# Approximate values from a learned model (not first-principles results)

crystal & space group & method & remark & result \\
\hline
Y2PtRh7 & P-4m2 & ML-r²SCAN & - & bulk modulus B 192 GPa \\
CdAlSbTe & R3m & ML-r2SCANh & - & average volume per atom 31.8 A^3/atom \\
CaIrInGa & Cmc2$_1$ & ML-r²SCAN & - & optical absorption per unit volume of a small spherical particle in water between 400 and 700 nm 22.3 μm²/μm³ \\
RhPdZnSn & F$\bar{4}$3m & ML-r²SCAN & - & ε$_2$^inter(1.25 eV) 5.36 \\
Ca$_6$MnN$_5$ & P6$_3$/mcm & ML-HSE & - & double refraction 0.106 \\
Sc$_4$GaAg$_2$Pd$_6$Rh & Cm & ML-r²SCAN & - & lowest of the three principal unscreened plasma energies 3.14 eV \\
GaSe$_2$ & Cmce & ML-r2SCAN+rVV10 & - & energy separation between the two highest valence bands 0.078 eV \\
Ru(0001) coating on aluminium diboride-type MgB$_2$(10$\bar{1}$1) & - & ML-r2SCAN+rVV10 & this method failed a lab check & interfacial work of adhesion (bounded above by 2γ of the metal) 3.92 J/m2 \\
KCu(SeO$_4$)$_2$ & P$\bar{1}$ & ML-r2SCAN shifted to the HSE06 gap & - & photon energy at which the direct absorption coefficient reaches 1 μm⁻¹ 2.67 eV \\
La$_4$VOSe$_6$ & P6$_3$mc & ML-r²SCAN & - & valence-band density-of-states effective mass 4.8 m₀ \\
Ta$_5$Se$_4$ & I4/m & ML-r²SCAN & - & elastic stiffness constant C$_{66}$ 73.5 GPa \\
CaGa4SnSe8 & R3m & ML-r2SCAN+rVV10 & - & estimated band gap in the presence of spin-orbit coupling 0.01 eV \\
Ba$_2$InP$_2$ & Cmc2$_1$ & ML-r2SCAN+rVV10 & - & cohesion energy 3.83 eV per atom \\
BiNb$_3$O$_9$ & P2$_1$/m & ML-r2SCAN shifted to the HSE06 gap & - & ν$_d$ 19.0 \\
Sr$_{16}$Ir$_3$PdAu$_2$ & C2/m & ML-r²SCAN & - & ε$_2$^inter(0.5 eV) 49 \\
Y$_2$ZnAs$_2$Se & I4/mmm & ML-r²SCAN & - & reflectance at 633 nm 35.9 % \\